Estimated by a model fitted to DFT

At the ML-predicted HSE06 level, Mg on Si's site next to interstitial vanadium (V, which isn't a vacancy) in α-quartz SiO2 [P3221] shows a binding energy E$_{b}$ (Mg$_{Si}^{2-}$ + vanadium$_{i}^{2+}$ → (Mg$_{Si}$-vanadium$_{i}$)$^{0}$, isolated defects minus complex) of 3.85 eV.
According to ML-HSE06, Mg in place of one Al atom next to Sc replacing an Al atom in α-Al2O3 has a pair binding energy for a Fermi level at the conduction band's bottom of -0.21 eV.
According to surrogate HSE06, Na occupying one In site as a nearest neighbour of Li on the In sublattice in bixbyite In2O3 has a binding energy for all-neutral constituents of 1.82 eV.
According to ML-predicted HSE06, the S_C substitutional defect and the F_C substitutional defect side by side in 4H-SiC has a fixed-charge binding energy for F_C(-1) + S_C(0) → F_C–S_C(-1) of 1.66 eV.
According to surrogate HSE06, substitutional As on the Hf sublattice paired with a Si_O substitution in HfZrO4 [Pc] (an ordered alloy) has a pair binding energy at total charge -3 of 1.22 eV.
According to surrogate HSE06, substitutional In on the Al site as a nearest neighbour of a single Mg atom replacing Al in wurtzite AlN has a binding energy (attraction positive) for In_Al(0) + Mg_Al(-1) → In_Al–Mg_Al(-1) of -0.05 eV.
According to ML-DFT-HSE06, interstitial K next to interstitial vanadium (V, which isn't a vacancy) in Si2N2O [Cmc21] has a binding energy (positive if they attract) (K_i(-1) + vanadium_i(0) → K_i–vanadium_i(-1)) of 1.01 eV.
According to ML-estimated HSE06, one Zn atom in place of a host Ge atom and an extra H atom between lattice sites on neighbouring sites in diamond-cubic Ge [Fd-3m] has a neutral binding energy of 1.77 eV.